Predictions of a model fitted to DFT for materials that may not exist (not first-principles results).

Compound & Functional & Remark & Predicted optical band gap Eg from the Tauc plot [eV] \\
\hline
amorphous 63.9SiO2–19.7La2O3–16.3P2O5 (mol%) & ML-r2SCAN with HSE06's shift & a learned potential made the glass; this method failed a lab check & 6.72 \\
amorphous 65Nb2O5–35La2O3 (mol%) & ML-r2SCAN with HSE06's shift & a learned potential made the glass; this method failed a lab check & 4.47 \\